Approximate values from a learned model for possibly hypothetical materials (not first-principles results).

When the orthorhombic CdInIr (112) surface (Pmmm, orthorhombic) is calculated with ML-DFT-r2SCAN, the surface formation energy is 1.13 J m⁻².
When the (11-2) surface of Ru6W4O27 (C2/m) is calculated with ML-r2SCAN+U, the surface formation energy is 0.77 J m⁻².
We ran ML-r2SCAN+rVV10 on the (112) surface of La2SnO4 (P21/c) and found that its surface formation energy is 0.70 J m⁻².
When the cubic AuInPdZn (110) surface (F-43m, cubic) is calculated with ML-DFT-r2SCAN, the surface formation energy is 0.88 J m⁻².
We ran ML-DFT-r2SCAN on the (010) surface of Cd11Mg4InPTe15 (Cm) and found that its surface formation energy is 0.30 J m⁻².
When the rhombohedral CdLi2Te2 (11-23) surface (R3m, rhombohedral) is calculated with ML-DFT-r2SCAN, the surface formation energy is 0.34 J m⁻².
We ran ML-DFT-PBEsol on the monoclinic B2Mg4Sn (001) surface (C2/m, monoclinic) and found that its surface formation energy is 0.67 J m⁻².
We ran ML-DFT-r2SCAN on the (31-2) surface of Ta2Ti3C4 (C2/m) and found that its surface formation energy is 2.05 J m⁻².
We ran ML-DFT-r2SCAN on the tetragonal Pd2Pt12Sb3Y5 (210) surface (P4/mmm, tetragonal) and found that its surface formation energy is 1.31 J m⁻².
When the (001) surface of Cr2VBO6 (Pnma) is calculated with ML-DFT-r2SCAN, the surface formation energy is 1.68 J m⁻².
We ran ML-DFT-r2SCAN on the monoclinic AlSe3Y (001) surface (Pm, monoclinic) and found that its surface formation energy is 0.14 J m⁻².
When the (100) surface of Ca4ThCu4S8 (I-4) is calculated with ML-DFT-r2SCAN, the surface formation energy is 0.58 J m⁻².